Machine-learning estimates, not calculations

{"formula": "monoclinic HfO2", "case": "substitutional Ti on the Hf site as a nearest neighbour of Li at a site normally held by Hf", "xc": "surrogate HSE06", "remark": "shallow levels aren't counted", "transition level for -3/-4 relative to the VBM [eV]": 4.62}
{"formula": "hexagonal GaN", "case": "complex formed by interstitial vanadium and selenium on the nitrogen site", "xc": "ML-hybrid DFT (HSE06)", "remark": "shallow levels aren't counted", "ε(+/0) − E_v [eV]": 3.18}
{"formula": "4H-SiC", "case": "P_C-V_C complex", "xc": "ML-predicted HSE06", "remark": "shallow levels aren't counted", "transition level for +3/+1 relative to the VBM [eV]": 1.09}
{"formula": "α-Al2O3", "case": "1NN complex of Mn at a site normally held by Al with Cd occupying one Al site", "xc": "ML-estimated HSE06", "remark": "shallow levels aren't counted", "transition level above valence band (-1/-2) [eV]": 4.14}